Surrogate-model predictions

| Formula | Case | Theory | Result |
|---|---|---|---|
| 4H-SiC | nearest-neighbor pair of a S_C substitution and substitutional Pt on the C sublattice | ML-predicted HSE06 | complex binding energy for total charge -1 1.28 eV |
| hexagonal La2O3 | N_O substitution next to selenium at an oxygen site | ML-predicted HSE06 | binding energy (positive if they attract) (N_O(+3) + Se_O(0) → N_O–Se_O(+3)) 1.4 eV |